Estimates from a network trained on simulations for possibly hypothetical materials (not simulated directly)

ML-r²SCAN gives melt-quenched amorphous Sn24As61Se15 (at.%) (remark: a learned potential made the glass) a static relative permittivity of 25.7.
ML-r²SCAN gives Br2F3Tl5 (C2/m, monoclinic) an isotopically pure average lattice thermal conductivity at room temperature (r2SCAN, BTE) of 0.42 W/mK.
ML-HSE06 + spin-orbit coupling predicts that the interface of Al0.25In0.75As with Mg0.4375Zn0.5625Se (substrate: InP(001)) (remark: this method failed a lab check) has a band offset VBM(In0.75Al0.25As) − VBM(Zn0.5625Mg0.4375Se) of 1.16 eV.
ML-r²SCAN predicts that CaPtSe3 (I4mm, tetragonal) has a ρ(300 K) of 71 μΩ cm.
ML-r²SCAN+rVV10 gives melt-quenched amorphous (In2O3)0.52(Al2O3)0.48 (remark: a learned potential made the glass) a mass per unit volume of 5.26 g/cm3.
ML-r²SCAN+rVV10 with HSE06 band edges predicts that P incorporated on the S sublattice (P_S) in S3Ti (P21/m, monoclinic) (in the growth environment that most promotes this defect) (remark: further charges may be stable) has a formation energy (E_F = E_g/2) of 2.01 eV.
ML-r²SCAN gives BCa3ScZn9Zr (P21/m, monoclinic) a modulus of rigidity (G) of 29.2 GPa.
ML-r²SCANh gives C15Pd2Rb15S32 (R-3m, rhombohedral) a ΔH_f of -0.57 eV per atom.